{"formula": "Mo3Pd5W2O20", "sg": "P2/c", "xc": "ML-r2SCAN+U+rVV10", "predicted min. direct gap [eV]": 1.08}
{"formula": "GaZn2AgTe4", "sg": "#121", "xc": "ML-r2SCANh", "predicted min. direct gap [eV]": 1.76}
{"formula": "IrSbS", "sg": "#61", "xc": "ML-HSE06 hybrid DFT", "predicted min. direct gap [eV]": 2.18}
{"formula": "Cu4TlK3C4Se12", "sg": "#103", "xc": "ML-HSE06 hybrid DFT", "predicted min. direct gap [eV]": 1.92}